Surrogate-model predictions

{"formula": "o-HfO2", "sg": "Pca21", "case": "W_{Hf}-Sr_{Hf} pair", "xc": "surrogate HSE06", "binding energy (positive if they attract) (Sr_Hf(-2) + W_Hf(+1) → Sr_Hf–W_Hf(-1)) [eV]": 0.63}
{"formula": "GaN", "case": "Be_{i}-Be_{i} pair", "xc": "ML-predicted HSE06", "binding energy (positive if they attract) (Be_i(+2) + Be_i(+2) + 3 e⁻ → Be_i–Be_i(+1)) [eV]": -0.05}
{"formula": "α-Al2O3", "case": "Fe_{i}-Cu_{Al} pair", "xc": "ML-HSE06", "binding energy (positive if they attract) (Cu_Al(0) + Fe_i(+3) → Cu_Al–Fe_i(+3)) [eV]": 0.99}
{"formula": "4H-SiC", "case": "N_{C}-Al_{Si} pair", "xc": "estimated HSE06", "binding energy (positive if they attract) (Fermi level at the conduction band's bottom) [eV]": 0.96}